Surrogate-model predictions for known or invented materials (not first-principles results)

ML-r²SCAN gives the (101) surface of K4ZrO4 (P-1) an E_vac − E_VBM of 3.4 eV.

ML-r2SCAN+rVV10 predicts that the (1-30) surface plane of KAl4BSO7 (P-1) has an E_vac − E_VBM of 5.2 eV.

ML-r²SCAN gives the (001) surface of Sr2Ca2LaBS2O12 (P-1) an E_vac − E_VBM of 5.1 eV.

ML-r²SCAN predicts that the (100) surface plane of KGeTaO5 (P-1) has an E_vac − E_VBM of 6.1 eV.

ML-r²SCAN gives the (10-1) surface plane of Sr10As2Se7 (P21/c) an E_vac − E_VBM of 3.5 eV.

ML-r2SCAN+rVV10 predicts that the (11-1) surface plane of BiSnO4 (C2/m) has an E_vac − E_VBM of 6.4 eV.

ML-r2SCAN+rVV10 predicts that the (100) surface of (CO2)MnF6 (Cmmm) has an E_vac − E_VBM of 9.2 eV.

ML-r2SCAN+rVV10 gives the (100) surface plane of CsAgMgTe2 (I-4m2) an E_vac − E_VBM of 4.7 eV.

ML-r²SCAN predicts that the (111) surface plane of calcium chloride (Fm-3m) has an E_vac − E_VBM of 7.8 eV.

ML-r2SCAN+rVV10 gives the (010) surface plane of CsLaCdSe3 (Cmcm) an E_vac − E_VBM of 3.6 eV.

ML-r²SCAN predicts that the (010) surface of Na4NiO3 (Cc) has an E_vac − E_VBM of 2.5 eV.

ML-r²SCAN gives the (110) surface plane of LiTi2N3 (Pbcn) an E_vac − E_VBM of 4.9 eV.

ML-r²SCAN gives the (120) surface plane of zinc silicon nitride (Pna21) an E_vac − E_VBM of 5.4 eV.

ML-r²SCAN gives the (20-1) surface of Nd2HgO4 (C2/m) (remark: 4f levels left out) an E_vac − E_VBM of 5.8 eV.

ML-r²SCAN predicts that the (100) surface plane of Ba3Sb2(PO4)4 (C2/c) has an E_vac − E_VBM of 6.0 eV.

ML-r2SCAN+rVV10 predicts that the (001) surface plane of GaLa3O6 (P21) has an E_vac − E_VBM of 5.1 eV.

ML-r²SCAN predicts that the (100) surface plane of calcium thiocyanate (C2/c) has an E_vac − E_VBM of 6.8 eV.

ML-r2SCAN+rVV10 predicts that the (0001) surface plane of vanadium(II) bromide (P-3m1) has an E_vac − E_VBM of 5.6 eV.

ML-r²SCAN gives the (01-12) surface of Na3AgSe2 (R-3c) an E_vac − E_VBM of 4.2 eV.

ML-r²SCAN predicts that the (21-31) surface plane of tungstic oxide (R-3c) has an E_vac − E_VBM of 8.1 eV.

ML-r²SCAN gives the (11-20) surface plane of Mg21Zn3Cd8Te28Se4 (P3m1) an E_vac − E_VBM of 5.8 eV.

ML-r²SCAN predicts that the (111) surface of HgRuO4 (Pbcn) has an E_vac − E_VBM of 6.7 eV.

ML-r²SCAN predicts that the (101) surface plane of Li4Pr3TlMo5O23 (P1) (remark: 4f levels left out) has an E_vac − E_VBM of 7.1 eV.

ML-r2SCAN+rVV10 predicts that the (041) surface of TlNb3O8 (Cmcm) has an E_vac − E_VBM of 6.8 eV.